non-crystalline 42.9La2O3–51.4CaO–5.7SrO (mol%) | ML-r2SCAN+rVV10 (remark: a learned potential made the glass) | Young's modulus 69 GPa
a-Ni (density 2.484 g/cm³) | ML-r2SCAN+rVV10 (remark: a learned potential made the glass) | Young's modulus 172 GPa
non-crystalline 55.3In2O3–24.6SnO2–10.5Ga2O3–9.6Al2O3 (mol%) | ML-r2SCAN+rVV10 (remark: a learned potential made the glass) | Young's modulus 115 GPa
non-crystalline C79H21 (density 2.065 g/cm³) | ML-r2SCAN+rVV10 (remark: a learned potential made the glass) | Young's modulus 206 GPa